Estimates, from a fitted model

# ML-estimated thermal conductivity [W/m·K]; ML-estimated formation enthalpy [eV/atom]; ML-estimated bulk modulus [GPa]; ML-estimated highest optical phonon frequency [cm-1]
DyH3 = 6.5 -0.63 89 1501
Ag0.25Li0.75Cl = 1.00 -1.73 31.5 280
YInTe2 = 0.97 -1.09 31.6 160
CeCu0.71Au0.4As2 = 3.23 -0.89 87 212
YbMg2Ga2 (P-3m1, #164) = 30.6 -0.40 51 263
Mn0.1Ca0.9MgSi2O6 = 5.4 -3.29 115 1058
K4Fe2S5 = 2.11 -1.14 24.2 400
HoAgSeO = 1.56 -2.12 83 448
Ga2Ru0.75Rh0.25 = 3.58 -0.45 156 291
GaP0.8Sb0.2 = 15.3 -0.43 80 369
NbAg7Se6 = 0.297 -0.31 46.4 252
GdLu2Zr2InO10 = 1.58 -3.52 169 764
SmZr4S5 = 11.7 -1.84 109 324
Nd2TeSe2 = 1.74 -2.03 54 180
FeMoH2SeO7 = 1.66 -1.40 47.8 1780
CuIn5O8 = 7.2 -1.74 165 661
Li0.0264Cu0.8536Ag0.1InTe2 (I-42d) = 2.22 -0.33 41.5 231
MgB2C2 = 33.5 -0.19 142 1186
BeAl1.97Cr0.03O4 = 26.8 -3.41 241 901
SiAg2S3 = 0.274 -0.49 54 580
Cs5Y2LuF14 = 1.15 -3.79 28.3 494
K8Mn3In12S25 = 1.59 -1.05 30.0 348
SrCaFe4O8 = 4.01 -2.18 98 794
SWI4 = 0.90 -0.26 14.6 389